| Compound | Method | Remark | n-type SBH [eV] |
|---|---|---|---|
| SiS2(010) with a HfW2(110) overlayer | ML-r²SCAN+rVV10 with HSE06 band edges | this method failed a lab check | 1.93 |
| trigonal SiO2(01-11) with a NiMnSb(110) overlayer | ML-r²SCAN+rVV10 with HSE06 band edges | this method failed a lab check | 3.67 |
| MgNb2O6(110) with a Nb4AlC3(0001) overlayer | ML-r²SCAN+rVV10 with HSE06 band edges | this method failed a lab check | 0.84 |
| RuS2(100) with a Ti5Te4(110) overlayer | ML-r²SCAN+rVV10 with HSE06 band edges | this method failed a lab check | 0.16 |
| Fm-3m Ag(100) on Pnma BaCO3(001) | ML-r²SCAN+rVV10 with HSE06 band edges | this method failed a lab check | 3.43 |
| MgO(100) with a RuO2(101) overlayer | ML-r²SCAN+rVV10 with HSE06 band edges | this method failed a lab check | 4.28 |
| Bi2Te3(0001) with a HfW2(111) overlayer | ML-r²SCAN+rVV10 with HSE06 band edges | this method failed a lab check | -0.57 |
| Rb2Te(110) with a Dy(10-11) overlayer, lattice match 2 | ML-r²SCAN+rVV10 with HSE06 band edges | this method failed a lab check; 4f levels left out | 0.14 |
| Fm-3m Ag(111) on Fm-3m AgCl(110) | ML-r²SCAN+rVV10 with HSE06 band edges | this method failed a lab check | 1.01 |
| RbNdSe2(0001) with a NbAu2(11-20) overlayer | ML-r²SCAN+rVV10 with HSE06 band edges | this method failed a lab check; 4f levels left out | 2.48 |
| AgAuF4(100) with a NbSi2(10-10) overlayer | ML-r²SCAN+rVV10 with HSE06 band edges | this method failed a lab check | 0.91 |
| Fm-3m TiN(100) on F-43m SiC(100) | ML-r²SCAN+rVV10 with HSE06 band edges | this method failed a lab check | 0.80 |
| t-HfO2(001) with a Pd(100) overlayer | ML-r²SCAN+rVV10 with HSE06 band edges | this method failed a lab check | 2.31 |
| rhombohedral MoS2(0001) with a Fe(100) overlayer | ML-r²SCAN+rVV10 with HSE06 band edges | this method failed a lab check | 0.60 |
| ZrCoBi(110) with an YZn(110) overlayer | ML-r²SCAN+rVV10 with HSE06 band edges | this method failed a lab check | 0.47 |
| GeF2(011) with a cubic La(111) overlayer | ML-r²SCAN+rVV10 with HSE06 band edges | this method failed a lab check | 1.77 |
| IrP3(110) with a Cr3C(011) overlayer | ML-r²SCAN+rVV10 with HSE06 band edges | this method failed a lab check | 0.99 |
| CaMg2Sb2(0001) with an YbHg(100) overlayer | ML-r²SCAN+rVV10 with HSE06 band edges | this method failed a lab check | 0.33 |
| As2Te3(100) with an Au(111) overlayer, lattice match 2 | ML-r²SCAN+rVV10 with HSE06 band edges | this method failed a lab check | 0.19 |
| GeSe(100) with a Ti3Al(10-10) overlayer | ML-r²SCAN+rVV10 with HSE06 band edges | this method failed a lab check | 0.41 |
| YBr3(111) [Pnma] with an Ag2F(10-10) overlayer | ML-r²SCAN+rVV10 with HSE06 band edges | this method failed a lab check | 2.16 |
| LaYO3(110) with a Ta2B(101) overlayer | ML-r²SCAN+rVV10 with HSE06 band edges | this method failed a lab check | 2.30 |
| CoAsS(010) with a Cu(110) overlayer | ML-r²SCAN+rVV10 with HSE06 band edges | this method failed a lab check | 0.78 |
| SrV2O6(001) with a NdHg(111) overlayer | ML-r²SCAN+rVV10 with HSE06 band edges | this method failed a lab check; 4f levels left out | 0.49 |